Rough figures, taken from calculations and perturbed at random

[approximate HSE06] Hf0.5Zr0.5O2 in hafnia's polar orthorhombic form, with Hf and Zr in alternate (001) planes, La at a Zr site paired with Si replacing a Hf atom (remark: the host may rearrange around La_Zr–Si_Hf(+2); the host may rearrange around La_Zr(+2)): Fermi-level-dependent binding energy at the host's own trapped hole's level = 0.72 eV